monoclinic Zr2TiBiSbO9 (C2/m)
functional: ML-r²SCAN
heat of formation: -2.75 eV per atom

amorphous Ti45Sb29Sn26 oxide
functional: ML-r²SCAN+rVV10
remark: a learned potential made the glass
volumetric mass density: 5.16 g cm⁻³

Sc4NTe3 (Cmmm)
functional: ML-r²SCAN
remark: without LO-TO splitting
ω_max(Γ): 452 cm-1

orthorhombic Er-Rh-Ga compound Er3Rh3Ga8 (Immm)
functional: ML-r²SCAN
ωp: 3.10 eV

film of tetragonal BaHI(001) on orthorhombic YFeO3(110)
functional: ML-r²SCAN+rVV10
remark: this method failed a lab check
work per unit area to separate the interface into two free surfaces: 0.44 J/m²

tetragonal Ag16CdBe7BiSi7Te32 (P-42m)
functional: ML-HSEsol
estimated band gap: 0.00 eV

amorphous Nb62Al26Ag12 oxide
functional: ML-r²SCAN+rVV10
remark: a learned potential made the glass
volumetric mass density: 4.45 g cm⁻³

film of cubic Ar(100) on cubic AlSb(110)
functional: ML-r²SCAN+rVV10
remark: this method failed a lab check
work per unit area to separate the interface into two free surfaces: 0.12 J/m²